Machine-learning estimates for materials that may not exist (not calculations)

rhombohedral Sc4Hf3O12 (scandium hafnium oxide) [R-3m, No. 166]
functional: ML-hybrid DFT (HSE06)
predicted minimum vertical gap between the valence and conduction bands: 5.32 eV

orthorhombic Ge2PbO6 [Pnnm, No. 58]
functional: ML-r²SCAN+U
predicted minimum vertical gap between the valence and conduction bands: 1.03 eV

hexagonal RaTiO3 (radium titanium oxide) [P6_3/mmc, No. 194]
functional: ML-hybrid DFT (HSE06)
predicted minimum vertical gap between the valence and conduction bands: 3.53 eV

monoclinic Mg14SiSn3Sb4 [P2_1/c, No. 14]
functional: ML-hybrid DFT (HSE06)
predicted minimum vertical gap between the valence and conduction bands: 0.79 eV